Neural-network predictions for real and hypothetical materials:

Si3Al on amorphous HfO2 / ML-r²SCAN (remark: a learned potential made the glass; this method failed a lab check) / effective work function of the metal on the dielectric 3.49 eV
Zr5ZnSb2 in C2 / ML-r²SCAN+rVV10 / estimated electronic band gap 0.00 eV
Pd4Cu4FeMn in #65 / ML-GGA-PBEsol / bulk modulus B 177 GPa
amorphous Si96Ti4 oxide / ML-r²SCAN (remark: a learned potential made the glass) / zero-frequency dielectric constant 3.88
amorphous Si0.42P0.31Ti0.27O2.16 / ML-r²SCAN with HSE06's shift (remark: a learned potential made the glass; this method failed a lab check) / estimated optical gap E_opt from Tauc extrapolation 4.47 eV
Sc4Sb2WC2S3 in #156, neutral sulfur vacancy, S-rich limit / ML-r²SCAN / E_f 3.90 eV
amorphous Si0.44Zr0.24La0.21Hf0.11O1.9 / ML-r²SCAN with HSE06's shift (remark: a learned potential made the glass; this method failed a lab check) / estimated optical gap E_opt from Tauc extrapolation 5.76 eV
elemental antimony (Sb) in #166, W in dilute solid solution / ML-r²SCAN+rVV10 / enthalpy of solution from the pure element 3.23 eV
V7Ti4CuO28 in #1 / ML-r²SCAN / electronic dielectric constant 5.89
In0.9375Al0.0625As0.875Sb0.125–Al0.75In0.25As heterointerface on a (001) GaSb substrate / ML-HSE06 with spin–orbit coupling (remark: this method failed a lab check) / CBM of the second layer relative to the first layer 0.84 eV
MgK4Br6 in #167 / ML-r²SCAN+rVV10 / effective mass (holes) 6.4 mₑ
Zr5Si2Te2 in #64 / ML-r²SCAN / enthalpy of formation -0.98 eV per atom